Machine-learning estimates for possibly hypothetical materials.

- TlLiS4 [P212121], P incorporated on the S sublattice, defect formation energy minimized over growth conditions: ML-r2SCAN+rVV10 with HSE06 band edges (remark: further charges may be stable) formation energy with the Fermi level at midgap 1.94 eV
- Ba3SbP [Cmmm], vacancy on the P sublattice: an ML model of the study of a defect (r2SCAN+rVV10, against HSE06's band edges) (remark: further charges may be stable) defect formation enthalpy at mid-gap E_F under the growth conditions most favourable to the defect 0.11 eV
- Bi4Hf3S12 [Pc], interstitial S, defect formation energy minimized over growth conditions: ML-r2SCAN with HSE06 band edges (remark: further charges may be stable) formation energy with the Fermi level at midgap 0.85 eV
- LiSbF6 (lithium hexafluoroantimonate(V)) [R-3], H in an interstitial position, defect formation energy minimized over growth conditions: ML-r2SCAN with HSE06 band edges (remark: further charges may be stable) formation energy with the Fermi level at midgap 0.08 eV
- ordered In0.75Ga0.25P [P-43m], Ca incorporated on the In sublattice: an ML model of the study of a defect (r2SCAN, against HSE06's band edges, with one trapped carrier's self-interaction removed) (remark: further charges may be stable) defect formation enthalpy at mid-gap E_F under the growth conditions most favourable to the defect 1.72 eV
- ordered Hf0.5Zr0.5O2 [P21], B in an interstitial position, defect formation energy minimized over growth conditions: ML-r2SCAN with HSE06 band edges (remark: further charges may be stable) formation energy with the Fermi level at midgap 0.44 eV
- PbB2Se4 [P21/c], vacancy on the Se sublattice, defect formation energy minimized over growth conditions: ML-r2SCAN with HSE06 band edges (remark: further charges may be stable) formation energy with the Fermi level at midgap 1.95 eV
- HfSi3O8 [I-42m], O vacancy, in the growth that favours it most: ML-r2SCAN with HSE06 band edges (remark: further charges may be stable) formation energy with the Fermi level at midgap 1.11 eV